Surrogate-model predictions

estimated r2SCAN run on AlN (P63mc), Ni in interstitial configuration in charge state +1, wurtzite finished: hopping barrier for long-range diffusion = 1.08 eV
surrogate HSE06 run on β-Ga2O3, Hf on Ga's site next to Re on Ga's site finished: binding energy in the neutral charge state = 0.14 eV
estimated HSE06 run on fluorite CaF2, Y on the Ca site paired with an extra, interstitial Mn atom finished: fixed-charge binding energy (q = +2) = -0.28 eV
ML-estimated HSE06 run on alpha-Al2O3 (R-3c), Zr on Al's site next to interstitial vanadium (V, which isn't a vacancy) finished: association energy for Zr_{Al} (q = +1) + vanadium_{i} (q = +1) -> (Zr_{Al}–vanadium_{i}) (q = +2) (isolated defects minus complex) = 0.16 eV
ML-HSE06 run on HfO2 (P21/c), +3 state of interstitially diffusing Lu, monoclinic finished: hopping barrier for long-range diffusion = 2.28 eV
estimated HSE06 run on HfZrO4 (Pc), C_O-Na_Zr pair, an ordered alloy finished: binding energy associated with C_O(0) + Na_Zr(-3) → C_O–Na_Zr(-3) = 0.49 eV
estimated HSE06 run on β-Si3N4, Ca_Si-V_N complex finished: pair binding energy at total charge +2 = 3.76 eV
estimated DFT-HSE06 run on 4H-SiC, interstitial vanadium atom paired with substitutional chlorine on the carbon site finished: binding energy (positive if they attract) (Fermi level at mid-gap) = 0.53 eV